Surrogate-model predictions

crystal	symmetry	case	method	result
C	Fd-3m	Pt_C substitution next to a Be_i interstitial	ML-estimated HSE06	binding energy for E_F pinned at mid-gap 2.47 eV
wurtzite GaN	-	vacancy of N next to interstitial Li	surrogate HSE06	pair binding energy (v_N(-1) + Li_i(+1) → v_N–Li_i(0)) 1.29 eV
monoclinic HfO2	-	Be_i defect paired with a single S atom replacing O at nearest-neighbour distance	ML-estimated HSE06	binding energy of the complex formed via S_O(0) + Be_i(+2) → S_O–Be_i(+2) 0.31 eV
α-quartz GeO2	P3121	C_i-K_i complex	ML-HSE06	association energy for C_i(0) + K_i(+1) → C_i–K_i(+1) 0.87 eV
c-BN	-	Be on B's site next to Fe on B's site	ML-predicted HSE06	binding energy (positive if they attract) (Be_B(-1) + Fe_B(+2) → Be_B–Fe_B(+1)) 1.56 eV
wurtzite ZnO	-	C at a site normally held by O adjacent to P occupying one Zn site	estimated HSE06	binding energy (attraction positive) for C_O(-1) + P_Zn(+1) → C_O–P_Zn(0) 2.03 eV
β-Ga2O3	-	one S atom in place of a host O atom and O at an interstitial site side by side	ML-HSE06	Fermi-level-dependent binding energy at the conduction band's bottom 0.48 eV
alpha-Al2O3	R-3c	Si replacing an Al atom beside substitutional Ag on the Al sublattice	surrogate HSE06	binding energy (positive if they attract) (Fermi level at mid-gap) 1.13 eV
monoclinic ZrO2	-	substitutional Ga on the Zr sublattice paired with a W_Zr substitution	ML-predicted HSE06	binding energy (positive if they attract) (Fermi level at mid-gap) 0.74 eV
Si2N2O	Cmc21	S_O substitutional defect paired with interstitial Cl at nearest-neighbour distance	ML-predicted HSE06	equilibrium binding energy at the conduction band's bottom 0.28 eV
HfZrO4	Pc	single Ge atom replacing Zr adjacent to the As_O substitutional defect, an ordered alloy	ML-HSE06	neutral complex dissociation energy 1.32 eV
bixbyite In2O3	-	S in place of one O atom beside Al in place of one In atom	ML-estimated HSE06	binding energy (positive if they attract) (between neutral defects) 0.32 eV
wurtzite AlN	-	extra, interstitial cobalt atom next to interstitial hydrogen	estimated HSE06	binding energy (positive if they attract) (Co_i(+1) + H_i(-1) → Co_i–H_i(0)) 1.07 eV
In0.5Ga0.5As, with In and Ga in alternate (001) planes (the real alloy is mostly random)	-	nearest-neighbour configuration of Ti at a site normally held by Ga and the C_As substitutional defect	estimated HSE06	binding energy (attraction positive) for C_As(-1) + Ti_Ga(+1) → C_As–Ti_Ga(0) 0.41 eV
cubic scandium oxide	#206	defect pair of a Ba substitutional on Sc and interstitial vanadium	ML-HSE06	complex binding energy (neutral pair from neutral constituents, energy cost of separating the pair) 4.06 eV
HfSiO4	I41/amd	complex of Ga at an O site and Zr in place of one Si atom	ML-estimated HSE06	pair binding energy at total charge -3 0.89 eV